Machine-learning estimates, not calculations

When B_int with charge 0 in C (Fd-3m) (diamond-cubic) is calculated with ML-estimated r2SCAN, the kinetic barrier to long-range diffusion is 1.43 eV.
We ran estimated r2SCAN on In atom at an interstitial site in charge state +1 in polar orthorhombic HfO2 and found that its hopping barrier for long-range diffusion is 1.64 eV.
We ran ML-estimated HSE06 on interstitial Cr atoms [+2] in TiO2 (anatase) and found that its kinetic barrier to long-range diffusion is 0.99 eV.
When Hf atom at an interstitial site, q = +2 in SiC (F-43m) (3C) is calculated with ML-estimated r2SCAN, the migration barrier is 2.05 eV.